Machine-learning estimates, not calculations

Mg on Ga's site next to interstitial Ga in beta-Ga2O3 (C2/m) was studied in estimated HSE, where its binding energy of the complex (energy cost of separating the pair) for neutral pair from neutral constituents equals 4.17 eV.